Ta4ZnW3Au2 (I4/mmm) was studied in ML-r²SCAN, where its visible light transmittance of a 10 nm film equals 17.2 %.
Within ML-r²SCAN, a neutral Hf vacancy in Hf2GeSi (P21/m) is found to have a net magnetic moment of the vacancy supercell relative to the pristine supercell of -0.001 μB.
NaCaFeH6 (F-43m) was studied in ML-r2SCAN shifted to the HSE06 gap, where its long-wavelength limit of the optical refractive index n∞ equals 1.82.
Within ML-r2SCAN+rVV10, Cs4AlIn3Ge4Te16 (P-1) is found to have an AU of 1.29.
Within ML-r2SCAN+U shifted to the HSE06 gap, Ac2MgCrO6 (C2/m) is found to have a Δn(λ → ∞) of 0.107.
Ba3OCl4 (P213) was studied in ML-r²SCAN, where its phonon free energy at 600 K equals -195 meV atom⁻¹.
HgAl3(BO3)4 (R32) was studied in ML-r²SCAN, where its Debye temperature θD equals 701 K.
Within ML-r²SCAN, HfZrSc2Au6 (Pm) is found to have a predicted SOC-corrected band gap of 0.00 eV.
SrSe2 (C2/c) was studied in ML-r2SCAN+rVV10 shifted to the HSE06 gap, where its refractive index at 589 nm equals 3.11.
Within ML-r2SCAN+rVV10, a film of Cu2HgSiS4(010) (Pmn21) on Ge(110) (Fd-3m) is found to have an interfacial dipole of 0.11 eV.
Within ML-r²SCAN, C12H9GdN2O8 (Cc) is found to have a r2SCAN Eg w/o SOC of 2.59 eV.
Within ML-r²SCAN, IrPt3Ga (Cmcm) is found to have a R(550 nm) of 63.4 %.
NaFe3Lu6Si6O21(YO3)3F (R3m) was studied in ML-r2SCAN+U shifted to the HSE06 gap, where its refractive index at 589 nm equals 1.86.
Gd2Mg3ScN3O3 (Pca21) was studied in ML-r²SCAN, where its (e31,f²/ε)_max equals 4.19 GPa.
Ba4GeIr2PtO12 (Pnma) was studied in ML-r²SCAN, where its imaginary part of the interband dielectric function at 2 eV equals 1.80.
Sr2PdAs2 (C2/m) was studied in ML-r2SCAN+rVV10, where its imaginary part of the interband dielectric function at 1.25 eV equals 7.6.
Ru2Rh6B (Fm-3m) was studied in ML-r²SCAN, where its imaginary part of the interband dielectric function at 0.75 eV equals 121.
Within ML-r²SCAN, Cr7Ga4Si3Ge (C2) is found to have a R(550 nm) of 49.9 %.
Sr3GaZnSi2 (Imm2) was studied in ML-r²SCAN, where its Poisson's coefficient ν equals 0.204.
Within ML-HSE06, TiCu2O4 (Fd-3m) is found to have an electronic contribution to the polarizability of 10.0 Å³ per formula unit.
Al2CuGa3 (Pmm2) was studied in ML-r²SCAN, where its imaginary part of the interband dielectric function at 1.5 eV equals 43.3.
a film of Al(100) (Fm-3m) on NiSi(011) (Pnma), fit 3 was studied in ML-r2SCAN+rVV10, where its work function difference (film minus the substrate) equals -0.42 eV.
Within ML-r²SCAN, Nb4WSi3 (I4/mcm) is found to have a fraction of incident sunlight absorbed by an opaque specimen of 41.2 %.
Sr2Ca25Bi6As4Rh3 (R-3m) was studied in ML-r2SCAN+rVV10, where its density equals 3.94 g/cm3.